These calculated values have been blurred a little, so none is exact

Crystal & Case & Functional & Remark & Result \\
\hline
β-Si3N4 & P occupying one Si site with a single Si vacancy as its nearest neighbour & approximate HSE06 & the host may rearrange around P_Si–v_Si(+1); the host may rearrange around P_Si–v_Si(0); P_Si–v_Si can rearrange into a lower defect & +1/0 level below the conduction band minimum 5.67 eV \\
diamond (C) & Si_C-C_i pair & approximate HSE06 & - & CBM-referenced depth of ε(0/-2) 0.51 eV \\